# Machine-learning estimates for real and hypothetical materials

Ag2ZnSiTe3S (space group Cm) by ML-DFT-r2SCAN -> enthalpy of formation -0.3 eV/atom
Y₂Mg₃Ag₂ (space group C2/m, monoclinic) by ML-r²SCAN, quasi-harmonic to first order -> r2SCAN-calculated average linear thermal expansivity at room temperature 16 ppm/°C